Crystal & Method & Remark & Work of separation [J/m²] \\
\hline
hexagonal Mg(101̄1)/TiO₂(112) [I4₁/amd] interface & ML-r²SCAN+rVV10 & this method failed a lab check & 1.42 \\
orthorhombic RuB₂(110)/trigonal ZrTe₂(0001) interface & ML-r²SCAN+rVV10 & this method failed a lab check & 0.68 \\